# Predictions of a model fitted to DFT for known or invented materials (not simulated directly)

Compound & Symmetry & Case & Theory & Site-exchange energy for two neighboring atoms [eV] \\
\hline
Mo$_3$Al$_8$ & C2/m & Al and Mo on each other's sites, charge: 0 & ML-r2SCAN & 2.68 \\
YMgF$_5$ & C2/c & Y and Mg on each other's sites, charge: 0 & ML-r2SCAN & 1.57 \\
manganese bismuth selenide & C2/m & Bi and Mn on each other's sites, charge: 0 & ML-r2SCAN & 0.42 \\
Cu$_3$NiO(AsO$_4$)$_2$ & P2$_1$/c & Cu and Ni on each other's sites, charge: 0 & ML-r2SCAN+U & 0.58 \\
PdCu$_2$Bi & P1 & Pd and Cu on each other's sites, charge: 0 & ML-r2SCAN & 0.24 \\
Mn$_6$AlIn$_{15}$Cu$_3$ & R3m & In and Mn on each other's sites, charge: 0 & ML-r2SCAN & 0.49 \\
Zn$_4$P$_6$N$_{12}$S & I-43m & N and S on each other's sites, charge: 0 & ML-r2SCAN & 5.02 \\
SrCoSi & P4/nmm & Co and Si on each other's sites, charge: 0 & ML-r2SCAN+rVV10 & 3.37 \\